{"formula": "Os (0001)/CaMoO4 (001) stack", "xc": "ML-r²SCAN+rVV10", "remark": "this method failed a lab check", "work of separation [J/m²]": 1.00}
{"formula": "Na(110) on ZrC(001) (rock salt structure)", "xc": "ML-r²SCAN+rVV10", "remark": "this method failed a lab check", "work of separation [J/m²]": 0.87}
{"formula": "Rh (111)/Ti2N (110) stack", "xc": "ML-r²SCAN+rVV10", "remark": "this method failed a lab check", "work of separation [J/m²]": 4.57}
{"formula": "V (110)/Ta2O5 (110) stack", "xc": "ML-r²SCAN+rVV10", "remark": "this method failed a lab check", "work of separation [J/m²]": 2.48}
{"formula": "Rh(111) on Pd2Si(10−11) (Fe2P structure)", "xc": "ML-r²SCAN+rVV10", "remark": "this method failed a lab check", "work of separation [J/m²]": 3.50}
{"formula": "AgMg(110) on LaAlO3(11−20) (rhombohedral perovskite structure)", "xc": "ML-r²SCAN+rVV10", "remark": "this method failed a lab check", "work of separation [J/m²]": 1.10}
{"formula": "Nb(110) on CaTiO3(001) (orthorhombic perovskite structure)", "xc": "ML-r²SCAN+rVV10", "remark": "this method failed a lab check", "work of separation [J/m²]": 2.16}
{"formula": "Pt (111)/OsB2 (110) stack", "xc": "ML-r²SCAN+rVV10", "remark": "this method failed a lab check", "work of separation [J/m²]": 4.14}
{"formula": "Ni (001)/VSi-terminated V3Si (001) stack", "xc": "ML-r²SCAN+rVV10", "remark": "this method failed a lab check", "work of separation [J/m²]": 4.93}
{"formula": "Cd (0001)/B-terminated ScB2 (0001) stack", "xc": "ML-r²SCAN+rVV10", "remark": "this method failed a lab check", "work of separation [J/m²]": 2.18}
{"formula": "Rh (111)/SnO2 (100) stack", "xc": "ML-r²SCAN+rVV10", "remark": "this method failed a lab check", "work of separation [J/m²]": 1.75}
{"formula": "CoAl (110)/ZnF2 (110) stack", "xc": "ML-r²SCAN+rVV10", "remark": "this method failed a lab check", "work of separation [J/m²]": 0.80}
{"formula": "CuPd (110)/Sc-terminated ScB2 (0001) stack", "xc": "ML-r²SCAN+rVV10", "remark": "this method failed a lab check", "work of separation [J/m²]": 4.19}
{"formula": "Tl (0001)/BeAl2O4 (100) stack", "xc": "ML-r²SCAN+rVV10", "remark": "this method failed a lab check", "work of separation [J/m²]": 0.95}
{"formula": "CuAu (101)/BaO-terminated BaZrO3 (001) stack", "xc": "ML-r²SCAN+rVV10", "remark": "this method failed a lab check", "work of separation [J/m²]": 0.80}
{"formula": "Pb (111)/BaF2 (111) stack", "xc": "ML-r²SCAN+rVV10", "remark": "this method failed a lab check", "work of separation [J/m²]": 0.29}
{"formula": "Sb (0001)/CaWO4 (001) stack", "xc": "ML-r²SCAN+rVV10", "remark": "this method failed a lab check", "work of separation [J/m²]": 0.26}
{"formula": "Pt(001) on W2C(101) (ζ-Fe2N structure)", "xc": "ML-r²SCAN+rVV10", "remark": "this method failed a lab check", "work of separation [J/m²]": 4.72}
{"formula": "Zn (0001)/MoN-terminated MoN (11−20) stack", "xc": "ML-r²SCAN+rVV10", "remark": "this method failed a lab check", "work of separation [J/m²]": 2.11}
{"formula": "Ti (0001)/Si2N2O (110) stack", "xc": "ML-r²SCAN+rVV10", "remark": "this method failed a lab check", "work of separation [J/m²]": 3.18}
{"formula": "Bi (0001)/polar orthorhombic hafnia-structured ZrO2 (210) stack", "xc": "ML-r²SCAN+rVV10", "remark": "this method failed a lab check", "work of separation [J/m²]": 0.48}
{"formula": "CuPd (110)/V-terminated VB2 (0001) stack", "xc": "ML-r²SCAN+rVV10", "remark": "this method failed a lab check", "work of separation [J/m²]": 4.78}
{"formula": "Re (0001)/ZnF2 (100) stack", "xc": "ML-r²SCAN+rVV10", "remark": "this method failed a lab check", "work of separation [J/m²]": 0.98}
{"formula": "Cr (110)/La2SiO5 (−101) stack", "xc": "ML-r²SCAN+rVV10", "remark": "this method failed a lab check", "work of separation [J/m²]": 1.46}
{"formula": "Rh (001)/LaAlO3 (11−20) stack", "xc": "ML-r²SCAN+rVV10", "remark": "this method failed a lab check", "work of separation [J/m²]": 1.71}
{"formula": "Hf (0001)/CaF2 (110) stack", "xc": "ML-r²SCAN+rVV10", "remark": "this method failed a lab check", "work of separation [J/m²]": 0.87}
{"formula": "AgMg (110)/B-terminated ScB2 (11−21) stack", "xc": "ML-r²SCAN+rVV10", "remark": "this method failed a lab check", "work of separation [J/m²]": 2.57}
{"formula": "Bi(0001) on WC-ended W2C(110) (ζ-Fe2N structure)", "xc": "ML-r²SCAN+rVV10", "remark": "this method failed a lab check", "work of separation [J/m²]": 1.62}
{"formula": "Ir (111)/Co-terminated CoSi (111) stack", "xc": "ML-r²SCAN+rVV10", "remark": "this method failed a lab check", "work of separation [J/m²]": 4.12}
{"formula": "Re (0001)/zinc blende-structured SiC (110) stack", "xc": "ML-r²SCAN+rVV10", "remark": "this method failed a lab check", "work of separation [J/m²]": 3.95}
{"formula": "K (110)/diamond-structured C (111) stack", "xc": "ML-r²SCAN+rVV10", "remark": "this method failed a lab check", "work of separation [J/m²]": 0.67}
{"formula": "CuPd(110) on Zr-ended ZrB2(0001) (aluminium diboride structure)", "xc": "ML-r²SCAN+rVV10", "remark": "this method failed a lab check", "work of separation [J/m²]": 4.72}